Within ML-r2SCAN meta-GGA, amorphous Si74Ta16Sc10 oxynitride with 39% N (remark: a learned potential made the glass) is found to have an estimated bandgap with tail states of 2.57 eV.

Within ML-HSE06 hybrid DFT, amorphous (TiO2)0.607(SiO2)0.27(Y2O3)0.124 (remark: a learned potential made the glass) is found to have an estimated bandgap with tail states of 4.30 eV.

Within ML-HSE06 hybrid DFT, amorphous Ge54Ta46 oxide (remark: a learned potential made the glass) is found to have an estimated bandgap with tail states of 4.84 eV.

Within ML-HSE06 hybrid DFT, amorphous Si24Sb18Te31Se27 (at.%) (remark: a learned potential made the glass) is found to have an estimated E_g excluding tail states of 1.91 eV.

Within ML-r²SCAN+D3, amorphous Ge22Sb27Te25Se26 (at.%) (remark: a learned potential made the glass) is found to have an estimated E_g excluding tail states of 1.11 eV.

Within ML-HSE06 hybrid DFT, amorphous Ga7Ge27As10Se37S19 (at.%) (remark: a learned potential made the glass) is found to have an estimated E_g excluding tail states of 2.18 eV.

amorphous Ge21As9Sb21Se49 (at.%) was studied in ML-HSE06 hybrid DFT (remark: a learned potential made the glass), where its estimated E_g excluding tail states equals 1.76 eV.

amorphous Sr45Si37Al18 oxide was studied in ML-r2SCAN meta-GGA (remark: a learned potential made the glass), where its estimated bandgap with tail states equals 4.18 eV.